Predictions of a model fitted to DFT.

With ML-r2SCAN+rVV10 shifted to the HSE06 gap, we obtain for C14H18Br4O2 (space group No. 84) a threshold energy for direct absorption of 10 per micrometer of 4.53 eV.

With ML-r2SCAN shifted to the HSE06 gap, we obtain for TlAs4N7 (space group Pmn21) a threshold energy for direct absorption of 10 per micrometer of 4.37 eV.

With ML-r2SCAN shifted to the HSE06 gap + SOC, we obtain for YbBO3 (ytterbium borate) (space group No. 59) a threshold energy for direct absorption of 10 per micrometer of 3.95 eV.

Calculations on LiInSnBr6 (space group P312) with ML-r2SCAN+rVV10 shifted to the HSE06 gap yield a threshold energy for direct absorption of 10 per micrometer of 3.11 eV.

With ML-r2SCAN+rVV10 shifted to the HSE06 gap, we obtain for In5Ag3Te6Rh2S6 (space group No. 2) a threshold energy for direct absorption of 10 per micrometer of 1.91 eV.

Calculations on RbK2TlBr4 (space group No. 10) with ML-r2SCAN shifted to the HSE06 gap + SOC yield a threshold energy for direct absorption of 10 per micrometer of 4.72 eV.

Calculations on K2PaCdSnCl10 (space group I4/mmm) with ML-r2SCAN+rVV10 shifted to the HSE06 gap yield a threshold energy for direct absorption of 10 per micrometer of 5.86 eV.

With ML-r2SCAN+rVV10 shifted to the HSE06 gap, we obtain for BaOI (space group No. 12) a threshold energy for direct absorption of 10 per micrometer of 5.39 eV.